According to ML-r2SCAN with HSE06 band edges, Ta5Si3 on c-BN(001) (remark: this method failed a lab check) has a Schottky barrier height for electrons of 3.1 eV.
According to ML-r2SCAN meta-GGA, Rh₂ZnIn₅ (P4₂/m) has a predicted E_g of 0.0 eV.
According to ML-r2SCAN meta-GGA, Si–Sb–Te–S glass (22 at.% Si, 13 at.% Sb, 9 at.% Te and 56 at.% S) (remark: a learned potential made the glass) has a zero-frequency dielectric constant of 9.
At the ML-r2SCAN, from the Fermi surface level, BaMoGaH (P4/nmm) shows a direction-averaged plasma frequency of 2.9 eV.
According to ML-r2SCAN+rVV10 with HSE06 band edges, SiO₂(100) [I4̄2d] contacted by orthorhombic BaAg₂(011) (remark: this method failed a lab check) has a Schottky barrier height for electrons of 2.1 eV.
At the ML-DFT (PBEsol) level, Zr2GeAs3 (P-4m2) shows a predicted E_g of 0.0 eV.
At the ML-r2SCAN meta-GGA level, Sc₃Al₂C (P4₁32) shows an average linear thermal expansion coefficient at room temperature of 9 ×10⁻⁶ K⁻¹.
At the ML-DFT (PBEsol) level, a (041) slab of Sr₂Ni₄Al₃ (Cmce) shows a surface energy of 1.0 J m⁻².
According to ML-DD-RSH-CAM, F incorporated on the O sublattice (FO) in BIBO (BiB₃O₆) (P2₁/c) (remark: further charges may be stable) has a transition level ε(0/-) measured from the VBM of 5.5 eV.
At the ML-r2SCAN+rVV10 with HSE06 band edges level, hexagonal BaAgP(101̄0) contacted by rock-salt NdTe(100) (remark: this method failed a lab check; 4f levels left out) shows a Schottky barrier height for electrons of 0.3 eV.
At the ML-r2SCAN meta-GGA level, TlIn3F10 (Pmma) shows an average electron effective mass of 0.9 m0.
According to ML-r2SCAN+rVV10, the CuPd(110)/PbWO₄(001) interface (remark: this method failed a lab check) has an ideal work of separation (W_sep) of 0.8 J m⁻².
According to ML-r2SCAN meta-GGA, strontium in copper at 500 K has a free energy of grain boundary segregation of -2.0 eV.
At the ML-r2SCAN meta-GGA level, the YAg/InGaAs₂(001) metal-semiconductor junction shows a specific interfacial energy of -1.5 J m⁻².
According to ML-r2SCAN+rVV10, a (102) slab of Ag₂CdSiTe₄ (I4̄) has a VBM depth below vacuum of 5.4 eV.
According to ML-r2SCANh, SbSi₂As₉Te₃Se₃ (R3) (remark: without LO-TO splitting) has a highest-frequency Γ mode without LO–TO splitting of 427 1/cm.
According to ML-HSE06 hybrid DFT, Si-La-Sr-Y-O-N glass (cation ratio Si:La:Sr:Y = 47:37:9:7, N/(N+O) = 0.15) (remark: a learned potential made the glass) has a predicted E_g including tail states of 4.6 eV.
According to ML-r2SCAN+rVV10, bilayer LaCl₂ (remark: this method failed a lab check) has an interfacial work of separation of 0.21 J m⁻².
According to ML-r2SCAN, quasi-harmonic to first order, CoAl₃O₆ (R32) has a mean linear thermal expansion coefficient at room temperature from r2SCAN of 5 ×10⁻⁶ K⁻¹.
At the ML-r2SCAN+rVV10 level, the Ni(001)/TiSi-terminated Ti₅Si₃(0001) interface (remark: this method failed a lab check) shows an ideal work of separation (W_sep) of 4.6 J m⁻².
At the ML-r2SCAN+U level, NiHgGeBiO6 (R-3c) shows a B_0 of 150 GPa.
According to ML-r2SCAN meta-GGA, CaZrGeO5 (P-1) (at 300 K) has a phonon thermal conductivity of the isotopically pure crystal of 2.6 W/(m K).
At the ML-r2SCAN+rVV10 with HSE06 band edges level, cubic Dy₂O₃(110) contacted by tetragonal Zr₅Te₄(110) (remark: this method failed a lab check; 4f levels left out) shows a Schottky barrier height for electrons of 1.3 eV.
At the ML-r2SCAN meta-GGA level, a (001) slab of ruthenium monophosphide (RuP) (P2₁/m) shows a nitrogen adsorption energy calculated with the r²SCAN functional of 0.5 eV.